ML-DFT (r2SCAN) predicts that a-La0.77Zr0.23O1.384N0.154 (remark: a learned potential made the glass) has an ε_s of 26.7. ML-DFT (r2SCAN) gives amorphous Zn75Al20P5 oxide (remark: a learned potential made the glass) an ε_s of 10.8. ML-DFT (r2SCAN) predicts that a-Si0.59Hf0.31Zr0.1O0.938N0.708 (remark: a learned potential made the glass) has an ε_s of 12.1. ML-DFT (r2SCAN) predicts that amorphous Al78Hf22 oxynitride with 28% N (remark: a learned potential made the glass) has an ε_s of 11.9. ML-DFT (r2SCAN) predicts that a-(ZrO2)0.87(SiO2)0.13 (remark: a learned potential made the glass) has an ε_s of 20.8. ML-DFT (r2SCAN) gives amorphous 58.9SnO2·30SiO2·11.1In2O3 (remark: a learned potential made the glass) an ε_s of 11.7. ML-DFT (r2SCAN) gives amorphous Sn79Ta13P8 oxide (remark: a learned potential made the glass) an ε_s of 14.2. ML-DFT (r2SCAN) gives amorphous Al38La37Hf25 oxide (remark: a learned potential made the glass) an ε_s of 17.6.